Estimated by a model fitted to DFT

Within ML-estimated HSE06 hybrid DFT, B on Si's site next to Sn on C's site in 4H-SiC in P63mc (remark: shallow levels aren't counted) is found to have a (0/−1) CTL above the VBM of 1.56 eV.
Within ML-HSE06 hybrid DFT, V_O-Be_Hf in ordered Hf0.5Zr0.5O2 in Pc (long-range-ordered alloy) (remark: shallow levels aren't counted) is found to have a (+2/0) CTL above the VBM of 1.17 eV.
Within ML-estimated HSE06 hybrid DFT, C on O's site next to interstitial Cl in wurtzite ZnO in P63mc (remark: shallow levels aren't counted) is found to have a (+3/+2) CTL above the VBM of 0.31 eV.
Within ML-estimated HSE06 hybrid DFT, Li_i-Sn_Ga in GaAs (gallium arsenide) (remark: shallow levels aren't counted) is found to have a (+2/0) CTL above the VBM of 1.21 eV.
Within estimated HSE06 hybrid DFT, Re on Hf's site next to interstitial Be in HfO2 in Pca21 (remark: shallow levels aren't counted) is found to have a (+1/0) CTL above the VBM of 4.34 eV.
Within ML-predicted HSE06 hybrid DFT, K_Si-Fe_Si in Si2N2O in Cmc2_1 (remark: shallow levels aren't counted) is found to have a (−1/−2) CTL above the VBM of 2.16 eV.
Within ML-HSE06 hybrid DFT, O_i-Si_Zn in InGaZnO4 (indium gallium zinc oxide) in P2/m (long-range-ordered alloy) (remark: shallow levels aren't counted) is found to have a (+2/0) CTL above the VBM of 1.82 eV.
C on O's site next to F on O's site in θ-Al2O3 in C2/m was studied in surrogate HSE06 hybrid DFT (remark: shallow levels aren't counted), where its (0/−1) CTL above the VBM equals 4.09 eV.
Na_Ga-C_O in beta-Ga2O3 was studied in estimated HSE06 hybrid DFT (remark: shallow levels aren't counted), where its (+2/0) CTL above the VBM equals 3.09 eV.
Within ML-estimated HSE06 hybrid DFT, Fe on Sr's site next to Y on Ti's site in tetragonal SrTiO3 in I4/mcm (remark: shallow levels aren't counted) is found to have a (+1/0) CTL above the VBM of 0.45 eV.
Within estimated HSE06 hybrid DFT, Sb_Si-Hf_Si in beta-Si3N4 (remark: shallow levels aren't counted) is found to have a (−2/−3) CTL above the VBM of 5.15 eV.
Ta_Zr-Ta_Zr in monoclinic ZrO2 was studied in ML-predicted HSE06 hybrid DFT (remark: shallow levels aren't counted), where its (0/−1) CTL above the VBM equals 5.19 eV.